| Formula | Symmetry | Functional | Remark | Result |
|---|---|---|---|---|
| AgBaS3Sc | #62 | ML-HSE | - | estimated electronic band gap 2.01 eV |
| AsCsGa2KO9Ta | #4 | ML-r²SCAN | - | r2SCAN-calculated ε_inf 2.97 |
| amorphous 68.7SiO2·20.5Al2O3·10.8ZrO2 | - | ML-r²SCAN | a learned potential made the glass | static dielectric constant 5.81 |
| N10Pb3Sn12 | #47 | ML-r²SCAN | - | estimated electronic band gap 0.00 eV |